# Neural-network predictions (not simulated directly)

crystal	symmetry	method	effective mass of a hole (m*h) [m₀]
Ra4Co2Ge4S7O7	P1, no. 1	ML-r2SCAN+U	9.2